{"compound": "monoclinic Ba2ZnO3 (001) deposited on cubic SiGe (110)", "method": "ML-r2SCAN+rVV10 with HSE06 band edges", "band offset CBM(film) − CBM(substrate) [eV]": 0.4}
{"compound": "orthorhombic ZrO2 (100) deposited on tetragonal AlInP2 (112) [zincblende (110)]", "method": "ML-r2SCAN+rVV10 with HSE06 band edges", "band offset CBM(film) − CBM(substrate) [eV]": 0.1}